Estimated by a model fitted to DFT

Calculations on arsenic on the zinc site next to a zinc vacancy defect in zinc monoxide with estimated HSE06 yield an Eb (neutral defects, positive = bound) of 4.37 eV.

With estimated HSE06, we obtain for N on Si's site next to interstitial Fe in diamond cubic Si (Fd-3m) (remark: shallow levels aren't counted) an acceptor ionization energy (0/-) of 1.1 eV.